Q: What does ML-r2SCAN give for monoclinic AlGaCoTeSe2 in Cc, #9 (for T = 300 K)?
A: The lattice thermal conductivity along the c axis is 7.2 W/m·K.

Task: estimate the ML-r2SCAN+U result for monoclinic NaRh(SeO4)2 in C2/m, #12 (for T = 300 K).
Answer: lattice thermal conductivity along the c axis 1.35 W/m·K

Q: What does ML-r2SCAN+U give for rhombohedral Th4NdMn3O12 in R-3m, #166 (for T = 300 K)?
A: The lattice thermal conductivity along the c axis is 3.10 W/m·K.

Q: What does ML-r2SCAN give for triclinic TeHf3O8 in P1, #1 (for T = 300 K)?
A: The lattice thermal conductivity along the c axis is 3.31 W/m·K.